Machine-learning estimates, not calculations

Within ML-predicted HSE06, Zr substituting for B and one Si atom in place of a host B atom side by side in hexagonal BN (remark: shallow levels aren't counted) is found to have a transition level for +1/0 relative to the VBM of 2.83 eV.
Zn replacing a Si atom beside a Sn atom occupying a Si site in zircon-type HfSiO4 was studied in ML-estimated HSE06 (remark: shallow levels aren't counted), where its +2/+1 ionization level above the VBM equals 0.09 eV.
A Te atom occupying an O site paired with a Na interstitial in α-quartz SiO2 [P3221] was studied in ML-estimated HSE06 (remark: shallow levels aren't counted), where its position of the +1/-1 level above the VBM equals 6.06 eV.
A complex of Y substituting for Al and Zn replacing an Al atom in wurtzite AlN was studied in estimated HSE06 (remark: shallow levels aren't counted), where its transition level above valence band (0/-1) equals 1.02 eV.
One Fe atom in place of a host Zr atom as a nearest neighbour of Cl at an interstitial site in monoclinic ZrO2 [P21/c] was studied in ML-predicted HSE06 (remark: shallow levels aren't counted), where its -2/-3 charge-state transition energy above the VBM equals 4.14 eV.
Interstitial O next to interstitial vanadium (V, which isn't a vacancy) in zinc-blende SiGe [F-43m] (an ordered alloy) was studied in ML-estimated HSE06 hybrid DFT (remark: shallow levels aren't counted), where its trap level Et − Ev (+/0) equals 0.95 eV.
Within ML-HSE06, a complex of a Re_Zr substitution and an oxygen interstitial in HfZrO4 [Pc] (an ordered alloy) (remark: shallow levels aren't counted) is found to have a thermodynamic charge transition level (+3/+1) from the valence band of 1.64 eV.
The Zr_In-V_P pair in zinc-blende InP was studied in estimated HSE06 (remark: shallow levels aren't counted), where its 0/-1 ionization level above the VBM equals 1.35 eV.
Within ML-HSE06, substitutional Te on the C site and substitutional Si on the C site on neighbouring sites in C [Fd-3m] (remark: shallow levels aren't counted) is found to have a +2/+1 ionization level above the VBM of 2.78 eV.
As on Ga's site next to Sn on Ga's site in wurtzite GaN [P63mc] was studied in estimated HSE06 (remark: shallow levels aren't counted), where its ε(+3/+1) − E_V equals 1.97 eV.
Within surrogate HSE06, a complex of substitutional Ba on the Ga site and substitutional C on the O site at nearest-neighbour separation in monoclinic Ga2O3 (remark: shallow levels aren't counted) is found to have a 0/-1 charge-state transition energy above the VBM of 3.56 eV.
Substitutional La on the Hf site directly beside one Fe atom in place of a host Hf atom in polar orthorhombic HfO2 [Pca21] was studied in ML-estimated HSE06 (remark: shallow levels aren't counted), where its transition level above valence band (+2/+1) equals 0.38 eV.
Within surrogate HSE06, the 1NN complex of the Na_Si substitutional defect with the Hf_Si substitutional defect in β-Si3N4 (remark: shallow levels aren't counted) is found to have a +1/0 ionization level above the VBM of 0.44 eV.
Within ML-estimated HSE06, Ga at a site normally held by Ti as a nearest neighbour of C occupying one Ti site in anatase TiO2 (remark: shallow levels aren't counted) is found to have a +2/+1 thermodynamic level (from VBM) of 0.64 eV.